Estimates, from a fitted model

Columns: ML-estimated average atomic volume [Å³]; ML-estimated enthalpy of formation ΔH_f [eV/atom]
AsK3Lu2O11Si2: 13.91 -2.9
CsSbSr: 44.4 -0.9
Mn3Ni8Sn3: 13.65 -0.26
triclinic Na2O7Si2Ti (P-1): 12.16 -3.0
CaH4Hg2O11S2: 11.37 -1.4
CeZn0.08P11.92Ir4: 15.94 -0.8
TaSeI7 (P21/c): 39.5 -0.35
CsAlS2: 29.9 -1.6
CsON5 (P21/c): 17.87 -0.08
Ba2Cu(AsO4)2: 16.63 -2.2
F22Sb3W3: 16.04 -2.4
Fe3K12N2O16P4: 16.56 -2.1
Br5CoK3: 32.3 -1.6
Br9Cr5F2: 24.4 -1.3
EuGeS: 23.9 -1.5
BrO2SrY: 19.55 -3.3